Machine-learning estimates, not calculations

4H-SiC, Al_C-Al_C complex | ML-HSE06 (remark: shallow levels aren't counted) | -1/-2 level relative to the VBM: 2.37 eV
cubic InP (F-43m), Se_P substitution next to an extra, interstitial C atom | ML-estimated HSE06 (remark: shallow levels aren't counted) | ε(+2/+1) referenced to the valence band edge: 0.12 eV
β-Ga2O3, complex of the K_Ga substitutional defect and Co at an interstitial site at nearest-neighbour separation | surrogate HSE06 (remark: shallow levels aren't counted) | 0/-1 ionization level above the VBM: 3.33 eV
β-Si3N4 (P63/m), nearest-neighbor pair of a magnesium atom occupying a silicon site and carbon in place of one silicon atom | surrogate HSE06 (remark: shallow levels aren't counted) | -2/-4 ionization level above the VBM: 5.07 eV
monoclinic HfO2, nearest-neighbor pair of magnesium on the hafnium site and cadmium in place of one hafnium atom | surrogate HSE06 (remark: shallow levels aren't counted) | transition level above valence band (-1/-2): 1.39 eV
α-Al2O3, vacancy of Al next to interstitial Cu | ML-estimated HSE06 (remark: shallow levels aren't counted) | transition level above valence band (+2/+1): 0.66 eV
zircon, ZrSiO4, Br on O's site next to Y on Zr's site | ML-predicted HSE06 (remark: shallow levels aren't counted) | position of the 0/-2 level above the VBM: 5.78 eV
diamond cubic Si (Fd-3m), 1NN complex of substitutional N on the Si site with Pd substituting for Si | ML-estimated HSE06 (remark: shallow levels aren't counted) | transition level above valence band (+1/0): 0.42 eV
ZB GaAs, phosphorus in place of one gallium atom beside hafnium on the gallium site | surrogate HSE06 (remark: shallow levels aren't counted) | +3/+1 level, VBM-referenced: 0.45 eV
bulk hexagonal BN, C-on-N substitution in the first coordination shell of the Mg_B substitutional defect | ML-HSE06 (remark: shallow levels aren't counted) | energy of the +2/+1 transition above the valence band top: 0.45 eV
wurtzite AlN, Li on Al's site next to Mn on Al's site | surrogate HSE06 (remark: shallow levels aren't counted) | transition level for -1/-2 relative to the VBM: 2.42 eV